ML estimates for real and hypothetical materials (not first-principles results).

Nb3ZnSb2 [P4/mmm] by ML-r2SCAN => mean interband ε2 from 800 to 2500 nm 35
TiNiMgIn [F-43m] by ML-r2SCAN => mean interband ε2 from 800 to 2500 nm 28
Au3GaSn3 [R-3] by ML-r2SCAN => mean interband ε2 from 800 to 2500 nm 72
TiRh6Ir [Fm-3m] by ML-r2SCAN => mean interband ε2 from 800 to 2500 nm 77